ML WSSe (S side down) on a Pd (100) electrode was studied in ML-r2SCAN+rVV10 with HSE06 band edges (remark: this method failed a lab check), where its Ec − EF at the interface equals 0.9 eV.
ML PdSe2 on a TaS2 electrode was studied in ML-r2SCAN+rVV10 with HSE06 band edges (remark: this method failed a lab check), where its Ec − EF at the interface equals 1.8 eV.
Within ML-r2SCAN+rVV10 with HSE06 band edges, ML GaTe on a VN (100) electrode (remark: this method failed a lab check) is found to have an Ec − EF at the interface of 0.4 eV.
monolayer WSSe (Se side down) on Ti2CCl2 was studied in ML-r2SCAN+rVV10 with HSE06 band edges (remark: this method failed a lab check), where its Ec − EF at the interface equals 1.5 eV.
Within ML-r2SCAN+rVV10 with HSE06 band edges, monolayer InSe on Ag(111) (remark: this method failed a lab check) is found to have an Ec − EF at the interface of 0.1 eV.
Within ML-r2SCAN+rVV10 with HSE06 band edges, ML h-BN on a Co (10-10) electrode (remark: this method failed a lab check) is found to have an Ec − EF at the interface of 2.4 eV.
Within ML-r2SCAN+rVV10 with HSE06 band edges, ML WSSe (Se side down) on a ZrSiTe electrode (remark: this method failed a lab check) is found to have an Ec − EF at the interface of 1.6 eV.
ML GeS on a Ni (111) electrode was studied in ML-r2SCAN+rVV10 with HSE06 band edges (remark: this method failed a lab check), where its Ec − EF at the interface equals 0.9 eV.
Within ML-r2SCAN+rVV10 with HSE06 band edges, monolayer WSe2 on HfSiS (remark: this method failed a lab check) is found to have an Ec − EF at the interface of 1.3 eV.
ML Bi2Se3 on a RuAl (110) electrode was studied in ML-r2SCAN+rVV10 with HSE06 band edges (remark: this method failed a lab check), where its Ec − EF at the interface equals -0.5 eV.
Within ML-r2SCAN+rVV10 with HSE06 band edges, monolayer WSSe (S side down) on ZrSiS (remark: this method failed a lab check) is found to have an Ec − EF at the interface of 0.9 eV.
ML GaS on a PtTe electrode was studied in ML-r2SCAN+rVV10 with HSE06 band edges (remark: this method failed a lab check), where its Ec − EF at the interface equals 1.2 eV.
ML ZrSe2 on a TiC (100) electrode was studied in ML-r2SCAN+rVV10 with HSE06 band edges (remark: this method failed a lab check), where its Ec − EF at the interface equals 0.3 eV.
Within ML-r2SCAN+rVV10 with HSE06 band edges, ML HfSe2 on a ZrTe2 electrode (remark: this method failed a lab check) is found to have an Ec − EF at the interface of 0.3 eV.
Within ML-r2SCAN+rVV10 with HSE06 band edges, ML ZrNCl on a NbS2 electrode (remark: this method failed a lab check) is found to have an Ec − EF at the interface of 1.7 eV.
Within ML-r2SCAN+rVV10 with HSE06 band edges, monolayer SnSe2 on TiTe2 (remark: this method failed a lab check) is found to have an Ec − EF at the interface of 0.2 eV.
ML MoSSe (S side down) on a HfSiS electrode was studied in ML-r2SCAN+rVV10 with HSE06 band edges (remark: this method failed a lab check), where its Ec − EF at the interface equals 0.5 eV.
Within ML-r2SCAN+rVV10 with HSE06 band edges, ML WSe2 on a Pt (100) electrode (remark: this method failed a lab check) is found to have an Ec − EF at the interface of 1.1 eV.
ML BiOBr on a Pd (100) electrode was studied in ML-r2SCAN+rVV10 with HSE06 band edges (remark: this method failed a lab check), where its Ec − EF at the interface equals -0.2 eV.
Within ML-r2SCAN+rVV10 with HSE06 band edges, ML GaSe on a TaC (100) electrode (remark: this method failed a lab check) is found to have an Ec − EF at the interface of 0.4 eV.
ML α-In2Se3 (tetrahedral In down) on a ZrTe2 electrode was studied in ML-r2SCAN+rVV10 with HSE06 band edges (remark: this method failed a lab check), where its Ec − EF at the interface equals 1.0 eV.
monolayer TiS3 on Pd(111) was studied in ML-r2SCAN+rVV10 with HSE06 band edges (remark: this method failed a lab check), where its Ec − EF at the interface equals 0.3 eV.
Within ML-r2SCAN+rVV10 with HSE06 band edges, monolayer GeS on 1T-TaS2 (remark: this method failed a lab check) is found to have an Ec − EF at the interface of 1.9 eV.
ML BiOI on a Tl (0001) electrode was studied in ML-r2SCAN+rVV10 with HSE06 band edges (remark: this method failed a lab check), where its Ec − EF at the interface equals -0.6 eV.
ML α-In2Se3 (tetrahedral In down) on an Ag (110) electrode was studied in ML-r2SCAN+rVV10 with HSE06 band edges (remark: this method failed a lab check), where its Ec − EF at the interface equals 0.1 eV.
Within ML-r2SCAN+rVV10 with HSE06 band edges, ML BiOBr on a HfTe2 electrode (remark: this method failed a lab check) is found to have an Ec − EF at the interface of 0.0 eV.
ML Bi2Te3 on a Tl (0001) electrode was studied in ML-r2SCAN+rVV10 with HSE06 band edges (remark: this method failed a lab check), where its Ec − EF at the interface equals -0.8 eV.
ML WSSe (Se side down) on a PtTe electrode was studied in ML-r2SCAN+rVV10 with HSE06 band edges (remark: this method failed a lab check), where its Ec − EF at the interface equals 1.4 eV.
ML MoSSe (S side down) on a VS2 electrode was studied in ML-r2SCAN+rVV10 with HSE06 band edges (remark: this method failed a lab check), where its Ec − EF at the interface equals 1.1 eV.
ML phosphorene on a NbC (100) electrode was studied in ML-r2SCAN+rVV10 with HSE06 band edges (remark: this method failed a lab check), where its Ec − EF at the interface equals 0.2 eV.
Within ML-r2SCAN+rVV10 with HSE06 band edges, monolayer PtTe2 on VN(100) (remark: this method failed a lab check) is found to have an Ec − EF at the interface of 0.5 eV.
Within ML-r2SCAN+rVV10 with HSE06 band edges, ML MoSe2 on a Bi (0001) electrode (remark: this method failed a lab check) is found to have an Ec − EF at the interface of 0.3 eV.